Approximate values: calculated results with some random noise added.

Within the approximate r2SCAN+rVV10 with HSE06 band edges approximation, the electron injection barrier for BeAl$_{2}$O$_{4}$(101) (olivine type) with a Bi(0001) overlayer takes the value 4.38 eV.
We report the approximate r2SCAN+rVV10 with HSE06 band edges hole barrier from the film into the substrate for CaSb$_{2}$O$_{6}$(10-12) [P-31m]/ZnGeP$_{2}$(100) [I-42d] as about -3.73 eV.
The approximate DFT (r2SCAN) data give the change in ΔE$_{v}$ and ΔE$_{c}$ (GaP − Si) for interstitial oxygen at the interface of GaP grown on (001)-oriented silicon (1.69×10¹⁴ cm⁻²) as about 0.07 eV.
The E$_{b}$ (positive means attraction) for E$_{F}$ = E$_{v}$ + E$_{g}$/2 for a pair made of gallium-site silicon and a gallium monovacancy (SiGa–VGa) in zinc blende GaP (#216) (remark: Si_Ga–v_Ga can rearrange into a lower defect; v_Ga can rearrange into a lower defect), according to approximate hybrid DFT (HSE06), is about 0.95 eV.
The approximate DFT (r2SCAN) number for the E$_{seg}$ (relative to bulk Al$_{0.25}$Ga$_{0.75}$N) of Si in place of Al or Ga at the interface of Al0.25Ga0.75N on GaN(0001) (2.85×10¹⁴ per cm²) is about -0.01 eV.
Result for As on Ge's site next to Ga on Ge's site in rutile GeO2 (P42/mnm) (remark: at or just beyond a band edge in HSE06), approximate hybrid DFT (HSE06) level, (0/2−) CTL below the CBM: about -0.53 eV.
For Al$_{i}$ diffusion in SiC (#186, 4H, q = +3), the barrier to migration along the (0 0 1) plane expected from approximate hybrid DFT (HSE06) is about 1.97 eV.
For diffusion of the Pt$_{Mo}$-V$_{Mo}$ complex in Mo (#229, bcc), the approximate DFT (r2SCAN) monovacancy formation energy is 3.26 eV.
Next is Sc substituting for Ga or In at the In$_{0.25}$Ga$_{0.75}$As/GaAs(001) interface (1.56×10¹⁴ cm⁻²), where approximate DFT (r2SCAN) puts the E$_{seg}$ (relative to bulk GaAs) at about -0.28 eV.
System: diffusion of the Sn$_{Mo}$-V$_{Mo}$ complex in Mo (#229, bcc); functional: approximate DFT (r2SCAN); activation energy for diffusion: about 4.74 eV.
Using approximate r2SCAN (VASP, relaxed), we find that the n-SBH change for the phosphorus impurity occupying silicon site 3 in plane 3, surrounded by 4 Si, at an amorphous Co$_{0.50}$Si$_{0.50}$ contact on silicon (sample 2) is -0.47 eV.
Method: approximate DFT (r2SCAN); property: metastable (1−/2−) CTL above the VBM; structure: a pair made of fluorine in an interstitial position and fluorine in an interstitial position (F$_{i}$–F$_{i}$) in ZnGaInO$_{4}$ (#10, modeled as an ordered alloy); value: about 0.92 eV.
For a Ti$_{2}$AlN contact on 6H-SiC(000-1) (remark: this method failed its lab check), approximate r2SCAN with HSE06 band edges gives the electron injection barrier as 0.07 eV.
Within approximate hybrid DFT (HSE06), the E$_{b}$ (positive means attraction) for neutral defects for Au on Si's site next to Ga on Si's site in diamond cubic Si (Fd-3m) comes to about 1.2 eV.
Note that the approximate HSE06 + spin-orbit coupling n-SBH change for the B-for-Si substitution in layer 2 of a-Hf$_{0.50}$Si$_{0.50}$/Si interface sample 3 (site 4, NN: 2 Hf + 4 Si) is about 0.1 eV.
For a pair made of oxygen-site fluorine and interstitial oxygen (F$_{O}$–O$_{i}$) in β-Ga$_{2}$O$_{3}$ (#12) (remark: the host may rearrange around F_O–O_i(+2); the host may rearrange around F_O–O_i(+1)), the approximate PBE0 (2+/1+) CTL above the VBM is about 1.3 eV.
With exchange and correlation described by approximate hybrid DFT (HSE06), the E$_{b}$ (positive means attraction) for neutral defects for a pair made of a silicon-on-hafnium antisite and a silicon-on-hafnium antisite (SiHf–SiHf) in zircon-type HfSiO$_{4}$ is about 0.9 eV.
Next is the PtCoO$_{2}$(0001) [R-3m]/ScAlO$_{3}$(100) [Pnma] contact (remark: this method failed a lab check: a barrier's change between two metals on one substrate), where approximate r2SCAN+rVV10 with HSE06 band edges puts the electron injection barrier at about 3.64 eV.
